Machine-learning estimates, not calculations

| formula | space group | system | functional | remark | trap level E_t − E_v (3-/5-) [eV] |
|---|---|---|---|---|---|
| monoclinic HfO2 | P21/c | Ca on Hf's site next to P on Hf's site | ML-predicted HSE06 | shallow levels aren't counted | 5.52 |